Machine-learning estimates, not calculations

Q: What does ML-predicted r2SCAN+rVV10 give for rhombohedral Pd20Te7(01-12)/B2 ThTe(100)?
A: The work of interfacial separation is 4 J m⁻².